{"compound": "amorphous In45Si37Zn18 oxide", "method": "ML-r2SCAN+rVV10", "remark": "a learned potential made the glass", "modulus of elasticity [GPa]": 89}
{"compound": "Ga2O3-ZnO-Al2O3 glass (molar ratio 49.6:45:5.4)", "method": "ML-r2SCAN+rVV10", "remark": "a learned potential made the glass", "material density [g/cm³]": 5.11}
{"compound": "Ta2O5-ZrO2-Al2O3 glass (molar ratio 56.4:29.1:14.5)", "method": "ML-r²SCAN", "remark": "a learned potential made the glass", "static relative permittivity": 16.9}
{"compound": "Hf(0001)–1L GaTe interface", "method": "ML-r2SCAN+rVV10", "unrelaxed W_sep [J/m2]": 1.83}
{"compound": "Sr8ZrSc7In14Pd2", "space_group": "P4mm", "method": "ML-r²SCAN", "formation enthalpy [eV/atom]": -0.53}
{"compound": "LiCl·H2O", "space_group": "Cmcm", "system": "N substitutional on O", "method": "ML-r2SCAN with HSE06 band edges", "remark": "further charges may be stable", "trap level E_t − E_v (0/-) [eV]": 3.30}
{"compound": "Pbcn W2C(101) on Fm-3m MgO(100)", "method": "ML-r2SCAN+rVV10", "remark": "this method failed a lab check", "interface separation energy [J/m2]": 1.49}
{"compound": "(10-10)-oriented BaIn2As2 surface", "space_group": "P6_3/mmc", "method": "ML-r2SCAN+rVV10", "surface energy per unit area [J/m2]": 0.72}
{"compound": "Os(0001)–1L WS2 interface", "method": "ML-r2SCAN+rVV10 with HSE06 band edges", "remark": "this method failed a lab check", "φ_Bn [eV]": 0.74}
{"compound": "Cd0.875Hg0.125Te/MgTe0.875Se0.125 grown on CdTe(001)", "method": "ML-HSE06+SOC", "remark": "this method failed a lab check", "ΔE_v (Hg0.125Cd0.875Te relative to MgSe0.125Te0.875) [eV]": 0.72}
{"compound": "MgO(100) contacted by AuSn4(010)", "method": "ML-r2SCAN+rVV10 with HSE06 band edges", "remark": "this method failed a lab check", "φ_Bn [eV]": 4.02}
{"compound": "BaPbSi2O6", "space_group": "P21", "method": "ML-r²SCAN", "incompressibility [GPa]": 54}